Estimates, from a fitted model

For each compound: ML-estimated band gap [eV]; ML-estimated static dielectric constant ε_s; ML-estimated total thermal conductivity [W/m·K]; ML-estimated average atomic volume [Å³]; ML-estimated melting point T_m [K]
ZnRe₂Se₆ | 0.72, 14.6, 3.33, 21.1, 1289
Cd₀.₈₄Mg₀.₁₆Te | 1.80, 9.8, 1.87, 33.4, 1239
CaEuSb2Zn | 0.48, 18.9, 1.63, 28.9, 1372
Ir₂Te₃S₃ | 0.85, 18.4, 6.7, 20.9, 1399
SmP₂BiO₈ | 4.34, 16.9, 1.78, 13.08, 1474
Zn₃SbAs | 0.43, 24.4, 2.02, 21.8, 986
Sr₈.₀₀₇Ge₁.₉₄₃Sn₀.₁Bi₇.₉₄₉Se₂₄ | 0.71, 53, 0.462, 28.4, 1205
Li₀.₉₆K₀.₀₄MgN (F4̄3m) | 3.16, 11.8, 7.5, 10.68, 1487
Cs₂Si₂Pb₂S₇ | 2.66, 16.9, 0.56, 28.4, 1037
K3Mn0.5B5.5ClO10 | 4.48, 5.5, 2.62, 13.44, 1176
GeSe₀.₉₆S₀.₀₄ (Pnma) | 1.20, 22.3, 1.64, 22.8, 860
Te₂Cl | 1.27, 31.3, 1.21, 31.0, 630
KTl₃ReAsO₈ | 3.03, 11.8, 0.79, 18.36, 856
SmAgP₂S₆ (P2₁/c) | 2.35, 11.8, 1.04, 21.8, 1130
Cd₀.₈Fe₂.₁₉₂O₄ | 1.84, 15.8, 6.9, 11.39, 1636
La₀.₇₅CuBi₀.₂₅TeO | 1.43, 23.3, 1.33, 20.1, 1507